Predictions of a model fitted to DFT for known or invented materials (not calculations).

crystal; symmetry; case; method; remark; (0/−1) defect level above the top of the valence band [eV]
Rb2PdF6; Fm-3m; interstitial H; ML-r2SCAN with HSE06 band edges; further charges may be stable; 3.92